According to ML-DFT (r2SCAN), Mg3AuIn2 in P4/mmm has an imaginary part of the interband dielectric function at 1 eV of 34.8. According to ML-DFT (r2SCAN), DyHoSi2Te2W2 in P3m1 has an imaginary part of the interband dielectric function at 1 eV of 14.8. At the ML-DFT (r2SCAN) level, Ho1 La2 Tm1 in Pm, #6 shows an imaginary part of the interband dielectric function at 1 eV of 44.6. According to ML-DFT (r2SCAN), Ca1 Ga12 Ge2 In2 in Pmm2, #25 has an imaginary part of the interband dielectric function at 1 eV of 85.